## rhombohedral HgNiO₂ in R3̄m, no. 166
ML-r2SCAN+U results
mean electron effective mass: 0.47 m_e